However they are worded, all statements below give machine-learned estimates of the named method's results, not calculations or measurements. Some random noise has been added.

The predicted pair dissociation energy (energy needed to split the neutral pair into isolated neutral defects) for substitutional hydrogen on the Se site and an extra tungsten atom on the monolayer side by side in single-layer molybdenum diselenide, using surrogate HSE06 hybrid DFT, is 0.97 eV.
[surrogate HSE06 hybrid DFT] The binding energy (positive if they attract) (between neutral defects) for a pair made of a substitutional tungsten impurity at the indium site and a substitutional calcium impurity at the indium site (W_In–Ca_In) in cubic In2O3 is about 2.12 eV.
Using surrogate HSE06 hybrid DFT, we find that the binding energy (energy cost of separating the pair) for neutral pair from neutral constituents for a Cr interstitial defect paired with a vanadium-on-Si substitution in alpha-quartz SiO2 is 2.4 eV.
Within surrogate r²SCAN+rVV10, the work of separation (relaxed, with the impurity staying on whichever surface gives the lower energy) for gold (001) in contact with vanadium monoboride (111) across an interface containing an amount of nitrogen equivalent to 1/3 ML (remark: this method has passed no lab check, and failed one on pairs that react) comes to 2.1 J/m².
At the surrogate r2SCAN meta-GGA level, the bulk-to-interface segregation energy for selenium on the Si sublattice sitting between the rhodium silicide film and the silicon (100) surface (remark: an idealized interface) is -1.64 eV.
